Estimated by a model fitted to DFT

Task: estimate the ML-estimated r2SCAN+rVV10 result for the AgMg(110)/LaAlO₃(112̄0) interface (remark: this method failed a lab check: a work of adhesion's change between two substrates).
Answer: work of separation W_sep 1.3 J m-2

Q: What does ML-estimated r2SCAN+rVV10 give for the Pd(111)/YVO₄(100) interface (remark: this method failed a lab check: a work of adhesion's change between two substrates)?
A: The work of separation W_sep is 0.93 J m-2.

Task: estimate the ML-estimated r2SCAN+rVV10 result for Pnma LaInO₃(100) on top of Pm3̄m TlBr(110).
Answer: work of separation W_sep 0.84 J m-2

Q: What does ML-estimated r2SCAN+rVV10 give for P6222 NbGe2(10-10) on Immm Ti3B4(001)?
A: The work of separation W_sep is 3.18 J m-2.

Q: What does ML-estimated r2SCAN+rVV10 give for Fddd TiSi₂(001) on top of P6₃/mmc Sr(0001)?
A: The work of separation W_sep is 1.7 J m-2.

Task: estimate the ML-estimated r2SCAN+rVV10 result for the CuAu(101)/YF₃(111) interface (remark: this method failed a lab check: a work of adhesion's change between two substrates).
Answer: work of separation W_sep 0.51 J m-2

Q: What does ML-estimated r2SCAN+rVV10 give for Pm-3m MgPd(100) on Pm-3n Nb3Au(100)?
A: The work of separation W_sep is 3.77 J m-2.

Q: What does ML-estimated r2SCAN+rVV10 give for Im3̄m Cs(110) on top of F4̄3m GaN(110) (remark: this method failed a lab check: work of separation)?
A: The work of separation W_sep is 0.86 J m-2.